| compound | functional | remark | hole barrier from the first layer into the second [eV] |
|---|---|---|---|
| interface of Sr0.5Ba0.5ZrO3 with PbSnO3, pseudomorphic on SrTiO3(001) | an ML model of a dielectric-dependent hybrid + spin-orbit coupling | this method failed a lab check | -0.9 |
| interface of β-Al1.25In0.25Ga0.5O3 with β-Al1.25In0.5Ga0.25O3, pseudomorphic on β-In0.25Ga1.75O3(001) | an ML model of a dielectric-dependent hybrid + spin-orbit coupling | this method failed a lab check | 0.0 |
| interface of β-Al0.25In0.25Ga1.5O3 with β-In0.5Al1.5O3, pseudomorphic on β-Ga2O3(−201) | an ML model of a dielectric-dependent hybrid + spin-orbit coupling | this method failed a lab check | 0.2 |
| interface of β-In0.25Al0.75GaO3 with β-Al0.5In0.25Ga1.25O3, pseudomorphic on β-Ga2O3(001) | an ML model of a dielectric-dependent hybrid + spin-orbit coupling | this method failed a lab check | -0.1 |
| PbTiO3/La0.5Y0.5Al0.25Sc0.75O3 on LaAl0.75Sc0.25O3(001) | an ML model of a dielectric-dependent hybrid + spin-orbit coupling | this method failed a lab check | 1.2 |
| interface of Ca0.5Ba0.5ZrO3 with BiInO3, pseudomorphic on KTa0.25Nb0.75O3(001) | an ML model of a dielectric-dependent hybrid + spin-orbit coupling | this method failed a lab check | -1.3 |
| LaAl0.75Lu0.25O3/PbZr0.25Ti0.75O3 on Sr0.5Pb0.5Sn0.75Ti0.25O3(001) | an ML model of a dielectric-dependent hybrid + spin-orbit coupling | this method failed a lab check | -0.7 |
| interface of Ca0.5Sr0.5SnO3 with SrSnO3, pseudomorphic on Ca0.5Pb0.5HfO3(001) | an ML model of a dielectric-dependent hybrid + spin-orbit coupling | this method failed a lab check | 0.0 |